Surrogate-model predictions

At the surrogate r2SCAN+rVV10 level, NdZn(110) [Pm-3m] grown on CuGaTe2(110) [I-42d] (remark: this method failed a lab check: work of separation) shows an ideal work of separation (W_sep) of 1.6 J m⁻². According to surrogate r2SCAN+rVV10, Pt(111) [Fm-3m] grown on Sr2Ru3O10(100) [C2/m] has an ideal work of separation (W_sep) of 1.2 J m⁻². According to surrogate r2SCAN+rVV10, P6/mmm YSi2(10-10) on Fddd TiGe2(111) has an ideal work of separation (W_sep) of 1.8 J m⁻². At the surrogate r2SCAN+rVV10 level, Sn(110) [I41/amd] grown on RuB2(001) [Pmmn] shows an ideal work of separation (W_sep) of 2.5 J m⁻². According to surrogate r2SCAN+rVV10, C2/c NdNbO4(010) on P-4m2 InGaP2(100) [zincblende (110)] has an ideal work of separation (W_sep) of 0.5 J m⁻². According to surrogate r2SCAN+rVV10, Ta5N6(0001) [P63/mcm] grown on C(111) [Fd-3m] (remark: this method failed a lab check: work of separation) has an ideal work of separation (W_sep) of 4.4 J m⁻². At the surrogate r2SCAN+rVV10 level, P-6m2 MoP(10-11) on Pnma Nb2C(201) shows an ideal work of separation (W_sep) of 3.9 J m⁻². At the surrogate r2SCAN+rVV10 level, BN(0001) [P63/mmc] grown on Li3P(10-10) [P63/mmc] shows an ideal work of separation (W_sep) of 0.2 J m⁻². According to surrogate r2SCAN+rVV10, TiSi-terminated Ti5Si3(0001) with a CuPd(110) overlayer (remark: this method has passed no lab check, and failed one on pairs that react) has a separation work of 3.8 J m⁻². According to surrogate r2SCAN+rVV10, HfSi2(010) [Cmcm] grown on NiGe(001) [Pnma] has an ideal work of separation (W_sep) of 3 J m⁻². At the surrogate r2SCAN+rVV10 level, MnAl(001) [P4/mmm] grown on Ru2B3(10-12) [P63/mmc] shows an ideal work of separation (W_sep) of 4.6 J m⁻². According to surrogate r2SCAN+rVV10, Nb4N5(001) [I4/m] grown on ZrGe(010) [Pnma] has an ideal work of separation (W_sep) of 2.3 J m⁻². According to surrogate r2SCAN+rVV10, PdGe(101) [Pnma] grown on Li(100) [Im-3m] has an ideal work of separation (W_sep) of 2.1 J m⁻². According to surrogate r2SCAN+rVV10, YB2(11-20) [P6/mmm] grown on ZrIr3(100) [Pm-3m] has an ideal work of separation (W_sep) of 5.1 J m⁻². According to surrogate r2SCAN+rVV10, HoTe(100) [Fm-3m] grown on ZrB12(100) [Fm-3m] has an ideal work of separation (W_sep) of 1.9 J m⁻². According to surrogate r2SCAN+rVV10, Cu2SnTe3(010) [Imm2] grown on Ag2SeO4(011) [Fddd] (remark: this method failed a lab check: work of separation) has an ideal work of separation (W_sep) of 0.7 J m⁻².